Machine-learning estimates (not calculations).

Formula & Space group & System & Functional & Remark & Result \\
\hline
ZnAl2S4(111) (Fd-3m) deposited on Ba2TiO4(001) (P21/c), lattice match 2 & - & - & ML-r2SCAN+rVV10 & this method failed a lab check & interfacial work of separation 1.55 J/m2 \\
Zr in Ru at 500 K & - & - & ML-r2SCAN & - & grain boundary segregation free energy -0.66 eV \\
amorphous Al52Si44Ge4 oxide & - & - & ML-r2SCAN+rVV10 & a learned potential made the glass & mass per unit volume 2.72 g cm⁻³ \\
amorphous Se69Ga20As11 & - & - & ML-r2SCAN+D3 & a learned potential made the glass & energy of formation (E_form) -0.26 eV per atom \\
Al3Si10P3 & #25 & (010) face & ML-r2SCAN+rVV10 & - & E_vac − E_VBM 4.79 eV \\
PtNb & #51 & (100) face & ML-r2SCAN & - & vacuum work function 4.68 eV \\
amorphous Te72Sb18As10 & - & - & ML-r2SCAN+D3 & a learned potential made the glass & estimated band gap excluding tail states 0.87 eV \\
Ga4ZnP4S & #4 & - & ML-r2SCAN & - & shear modulus of elasticity 52 GPa \\